To the reader: each result here is what a machine-learned model estimates the named functional would give, not a calculation or measurement. Some random noise has been added.

The ML-DFT-HSE06 pair binding strength (energy by which the neutral pair lies below its separate neutral constituents) for the nearest-neighbour configuration of an extra iron atom on the monolayer and a single chromium adatom in 1L WSe2 is about 2.2 eV.
In this work, the binding energy (neutral pair from neutral constituents, positive = bound) for a carbon substitutional on germanium paired with a vanadium substitutional on germanium in zinc-blende Si0.5Ge0.5 (an ordered alloy) at the ML-DFT-HSE06 level is about 0.52 eV.
For Ge (germanium) containing an interstitial chromium atom attached to a vacancy decorated with three Al on adjacent substitutional sites (remark: all defects neutral), the interstitial trapping energy at the ML-DFT-HSE06 level of theory is 2.5 eV.
For the antimony-on-Si substitution at the buried interface of ScSb-covered Si(001) (remark: an idealized interface), the bulk-to-interface segregation energy at the ML-DFT-r2SCAN level of theory is about -1.3 eV.
The ML-DFT-r2SCAN interfacial segregation energy for a single boron atom replacing Si at the interface that Si(001) forms with ScB2 (remark: an idealized interface) is -0.86 eV.
With ML-DFT-r2SCAN, the interfacial dopant segregation energy for a single cobalt interstitial at the Ge(001) face beneath a layer of ScSi (CrB type) (remark: an idealized interface) is -2.3 eV.
